Q: What does ML-r2SCAN+rVV10 give for Sr4Pt2Bi5 (P2_1/c)?
A: The estimated band gap E_g is 0.00 eV.